crystal & symmetry & theory & mean phonon frequency [cm-1] \\
\hline
Mg2Cu2GeSeO9 & C2/c & ML-r2SCAN meta-GGA & 399 \\
hexagonal LiCaLuMgS4 & P63/mmc & ML-r2SCAN meta-GGA & 214 \\
orthorhombic KDy2Cl7 & Pnma & ML-r²SCAN+rVV10 & 152 \\
tetragonal WO(SO4) & P42/mbc & ML-r²SCAN+U & 483 \\
Cu3BiSb2Te3O3 & Pc & ML-r2SCAN meta-GGA & 170 \\
monoclinic FeSbO & P21/c & ML-r2SCAN meta-GGA & 224 \\
tetragonal YTlW2O8 & I-4 & ML-r2SCAN meta-GGA & 349 \\
orthorhombic Ti3O2(SeO3) & Cmc21 & ML-r²SCAN+rVV10 & 353 \\
monoclinic Pb2CdTeO6 & C2/c & ML-r2SCAN meta-GGA & 283 \\
cubic Ga4IrTe3 & P-43m & ML-r²SCAN+rVV10 & 132 \\
orthorhombic BaY2O4 & Cmcm & ML-r2SCAN meta-GGA & 274 \\
Gd2Ru2O7 & Fd-3m & ML-r²SCAN+U & 340 \\
TiFe4Au8 & I4/mmm & ML-r2SCAN meta-GGA & 122 \\
trigonal Na2PtTeO6 & P-31c & ML-r2SCAN meta-GGA & 371 \\
monoclinic NaMnAs & P21/m & ML-r²SCAN+rVV10 & 156 \\
monoclinic Cr(BF4)F & C2/c & ML-r²SCAN+U & 401 \\